Surrogate-model predictions

Crystal, System, Method, Migration energy [eV]
4H-SiC, vacancy-assisted O on C sites (with V_C) carrying total charge -1, surrogate HSE06, 3.29